Surrogate-model predictions

| Formula | Functional | Remark | Result |
|---|---|---|---|
| film of tetragonal SrGa4(103) on tetragonal Mo3B2(100) | surrogate r2SCAN+rVV10 | - | separation work 2.78 J m-2 |
| film of C15 YNi2(100) on MAX-phase Ti2AlN(0001) | surrogate r2SCAN+rVV10 | - | separation work 4.06 J m-2 |
| Fm-3m TiN(100) on Pm-3m YMg(111) | surrogate r2SCAN+rVV10 | - | separation work 1.63 J m-2 |
| film of hexagonal Zr(0001) on tetragonal SnO2(101) | surrogate r2SCAN+rVV10 | this method failed a lab check: work of separation | separation work 6.11 J m-2 |
| film of B2 VTc(110) on ZrSi2-type HfGe2(021) | surrogate r2SCAN+rVV10 | - | separation work 3.54 J m-2 |
| Pnma ZrGe(001) on P42/nmc HfO2(001) | surrogate r2SCAN+rVV10 | this method failed a lab check: work of separation | separation work 1.37 J m-2 |
| film of AlB2-type ThNi2(10-10) on monoclinic HfTe3(001) | surrogate r2SCAN+rVV10 | - | separation work 2.08 J m-2 |
| film of hexagonal Mo2GaC(0001) on γ′-Cu3Al(001) | surrogate r2SCAN+rVV10 | - | separation work 4.36 J m-2 |
| film of β-Ta2N(10-10) on cubic NaF(100) | surrogate r2SCAN+rVV10 | this method failed a lab check: work of separation | separation work 0.67 J m-2 |
| LaInO3(100) covered by Rh(001) | surrogate r2SCAN+rVV10 | this method failed a lab check: a work of adhesion's change between two substrates | ideal work of separation (W_sep) 2.12 J m-2 |
| film of orthorhombic PbBr2(001) on cubic GaN(110) | surrogate r2SCAN+rVV10 | - | separation work 0.52 J m-2 |
| film of hexagonal NbB2(0001) on tetragonal TiSb2(101) | surrogate r2SCAN+rVV10 | - | separation work 3.64 J m-2 |
| film of rhombohedral KErS2(10-14) on rhombohedral GeTe(11-20) | surrogate r2SCAN+rVV10 | - | separation work 0.47 J m-2 |
| film of cubic KMgF3(110) on monoclinic LaTaO4(001) | surrogate r2SCAN+rVV10 | - | separation work 1.07 J m-2 |
| LiCl(001) covered by Ta(110) | surrogate r2SCAN+rVV10 | this method failed a lab check: a work of adhesion's change between two substrates | ideal work of separation (W_sep) 0.35 J m-2 |
| film of bcc Mo(110) on ilmenite-type CaSnO3(01-12) | surrogate r2SCAN+rVV10 | this method failed a lab check: work of separation | separation work 2.24 J m-2 |